The following values are all machine-learning estimates of the named functional's results, rather than calculations or measurements. Some random noise has been added.

Modelling P on the Si sublattice at the junction of LaGe (relaxed from COD 7222537) and SiGe(110) (remark: an idealized interface) with ML-r²SCAN, one finds that the dopant segregation energy (positive if the dopant prefers the semiconductor interior to every interface site) is -1.2 eV.
With the ML-r²SCAN functional, the segregation energy (best interface site versus semiconductor bulk, negative values favour pile-up) for the Nb interstitial at the interface that SiGe(110) forms with NiGa (CsCl type) (remark: an idealized interface) works out to about -2.1 eV.
For the solute segregation energy (energy with the dopant at its preferred interface site less that with it in the semiconductor) for C occupying one Si site sitting between the RuO2 film and the SiGe(110) surface (remark: an idealized interface), the ML-r²SCAN value is about -0.8 eV.
The value we adopt for the ML-r²SCAN best-site segregation energy of Te substituting for Si where PdSn3 meets Si(100) (remark: an idealized interface) is -2.07 eV.
Applied to As substituting for Si at the interface of Ni on Si(100) (remark: an idealized interface), ML-r²SCAN gives the interface segregation energy as about -0.61 eV.
What does ML-r²SCAN give for the interface segregation energy of an extra Hf atom between lattice sites where TaPd2 (relaxed from COD 1523675) meets Ge(110) (remark: an idealized interface)? -3.9 eV.
The ML-r²SCAN prediction for the dopant segregation energy (best interface site relative to the semiconductor interior, negative if the interface is preferred) of Al at an interstitial site at an interface site in the Zr (hcp)/Ge(111) stack (remark: an idealized interface) is -3.0 eV.
Result for Bi on the Si sublattice at the boundary between Si(111) and a film of Nb3Ir (remark: an idealized interface), ML-r²SCAN level, dopant segregation energy: -0.8 eV.
In this work, the best-site segregation energy for a single Bi atom replacing Si at the plane of contact between Pt3Ga and Si(100) (remark: an idealized interface) at the ML-r²SCAN level is -1.0 eV.
The ML-r²SCAN number for the interface segregation energy (referenced to the dopant inside the semiconductor, negative if the best interface site attracts it) of P on the Si sublattice at the interface that Si(100) forms with Tb2O3 (remark: an idealized interface; a learned potential made the glass) is 0.07 eV.
Within ML-r²SCAN, the minimum segregation energy (interface minus semiconductor interior, at the most favourable site) for Mo at an interstitial site at the junction of Mo3Si and Si(110) (remark: an idealized interface) comes to -2.5 eV.
With the ML-r²SCAN functional, the interfacial dopant segregation energy for Li at an interstitial site at the LaGe/Si(111) interface (remark: an idealized interface) works out to about 0.08 eV.
